Estimates for ideal, clean interfaces

Task: estimate the ML-estimated r²SCAN+rVV10 result for I-42d ZnSnAs2(110) on R-3m Ba2NF(10-14).
Answer: work of separation W_sep 0.9 J/m²

Task: estimate the ML-estimated r²SCAN+rVV10 result for P21/c MoO2(10-1) on Fm-3m LiF(100) (remark: this method failed a lab check: work of separation).
Answer: work of separation W_sep 0.2 J/m²

Q: What does ML-estimated r²SCAN+rVV10 give for P6/mmm HfB2(0001) on C2/m Pt3Si(11-1)?
A: The work of separation W_sep is 5.7 J/m².

Task: estimate the ML-estimated r²SCAN+rVV10 result for I-42m V3S(100) on Fm-3m NiSi2(111).
Answer: work of separation W_sep 3 J/m²